Estimated by a model fitted to DFT

* Ni3Si(100)/BaSrTi2O6(110) [perovskite (100)] junction: ML-predicted r2SCAN+rVV10 (remark: this method failed a lab check: work of separation) work of separation 2.5 J/m²
* V3B2(201)/MgAg(110) junction: ML-predicted r2SCAN+rVV10 work of separation 2.8 J/m²
* YSi(111)/hexagonal YSi2(10-10) junction: ML-predicted r2SCAN+rVV10 work of separation 1.9 J/m²
* WSi2(110)/OsAl2(001) junction: ML-predicted r2SCAN+rVV10 (remark: this method failed a lab check: work of separation) work of separation 3.2 J/m²